Estimated by a model fitted to DFT

{"compound": "Fm3̄m ScSb(100) on top of P6₃/mmc YSF(101̄0)", "method": "ML-r2SCAN+rVV10", "remark": "this method failed a lab check: work of separation", "work of separation [J/m²]": 0.39}
{"compound": "Im3̄m Na(110) on top of F4̄3m BeS(110)", "method": "ML-r2SCAN+rVV10", "remark": "this method failed a lab check: work of separation", "work of separation [J/m²]": 0.42}
{"compound": "Fd3̄m ZrW₂(111) on top of P4₂/mnm ZnSb₂O₆(101)", "method": "ML-r2SCAN+rVV10", "remark": "this method failed a lab check: work of separation", "work of separation [J/m²]": 4.33}
{"compound": "Fm3̄m Pt(100) on top of F4̄3m ScAuSn(100)", "method": "ML-r2SCAN+rVV10", "remark": "this method failed a lab check: work of separation", "work of separation [J/m²]": 3.89}
{"compound": "R3m MoS₂(0001) on top of P6̄2m SrAs(101̄0)", "method": "ML-r2SCAN+rVV10", "work of separation [J/m²]": 0.68}
{"compound": "Mg(0001)/Zr-terminated CaZrO₃(010) (orthorhombic perovskite type) interface", "method": "ML-r2SCAN+rVV10", "remark": "this method failed a lab check: a work of adhesion's change between two substrates", "work of separation [J/m²]": 0.97}
{"compound": "P2₁/m Bi₂In₄S₉(100) on top of I4/m CsAgO(110)", "method": "ML-r2SCAN+rVV10", "work of separation [J/m²]": 0.38}
{"compound": "R-3m PdCoO2(01-12) on P-6m2 MoP(0001)", "method": "ML-r2SCAN+rVV10", "work of separation [J/m²]": 3.57}
{"compound": "Fm3̄m CeO₂(111) on top of P3̄1m Li₂ZrF₆(101̄1)", "method": "ML-r2SCAN+rVV10", "work of separation [J/m²]": 0.73}
{"compound": "Pnma MgB4(100) on P3121 Se(10-10)", "method": "ML-r2SCAN+rVV10", "work of separation [J/m²]": 0.95}
{"compound": "Pnma NiSi(001) on top of F4̄3m BN(100)", "method": "ML-r2SCAN+rVV10", "remark": "this method failed a lab check: work of separation", "work of separation [J/m²]": 2.96}
{"compound": "Fm3̄m ThGe(100) on top of Fm3̄m TaN(100)", "method": "ML-r2SCAN+rVV10", "work of separation [J/m²]": 2.04}
{"compound": "Fm3̄m Co₂FeAl(111) on top of Pbcn W₂C(101)", "method": "ML-r2SCAN+rVV10", "work of separation [J/m²]": 5.04}
{"compound": "R3̄m CuRhO₂(101̄1) on top of Fm3̄m Ar(111)", "method": "ML-r2SCAN+rVV10", "work of separation [J/m²]": 0.27}
{"compound": "Fm3̄m SrS(100) on top of Fddd SrN₆(001)", "method": "ML-r2SCAN+rVV10", "work of separation [J/m²]": 0.36}
{"compound": "Be(0001)/N-terminated TaN(101̄2) (tungsten carbide structure) interface", "method": "ML-r2SCAN+rVV10", "remark": "this method has passed no lab check, and failed one on pairs that react", "work of separation [J/m²]": 2.92}
{"compound": "Fd3̄m TiW(111) [bcc (111)] on top of Ibam Ti₆Ge₅(011)", "method": "ML-r2SCAN+rVV10", "work of separation [J/m²]": 3.6}
{"compound": "Fm3̄m Al(100) on top of I4̄ ZnIn₂Se₄(100)", "method": "ML-r2SCAN+rVV10", "remark": "this method failed a lab check: work of separation", "work of separation [J/m²]": 0.75}
{"compound": "Pnnm NiSb₂(101) on top of Pmmn Ag₃Sn(001)", "method": "ML-r2SCAN+rVV10", "work of separation [J/m²]": 1.25}
{"compound": "P3₁21 GaPO₄(101̄2) on top of I4/mmm Sr₄As₂O(001)", "method": "ML-r2SCAN+rVV10", "work of separation [J/m²]": 1.79}
{"compound": "R32 Ni₃Se₂(011̄2) on top of Fm3̄m YSb(100)", "method": "ML-r2SCAN+rVV10", "work of separation [J/m²]": 0.58}
{"compound": "I4/mcm RbN₃(001) on top of I4̄2d CdGeAs₂(101)", "method": "ML-r2SCAN+rVV10", "work of separation [J/m²]": 0.54}
{"compound": "P2₁/c Co₂Al₉(001) on top of Fm3̄m PbF₂(110)", "method": "ML-r2SCAN+rVV10", "remark": "this method failed a lab check: work of separation", "work of separation [J/m²]": 0.95}
{"compound": "P2₁2₁2 Pd₇Se₄(010) on top of P4/mmm MnGa(001)", "method": "ML-r2SCAN+rVV10", "work of separation [J/m²]": 3.28}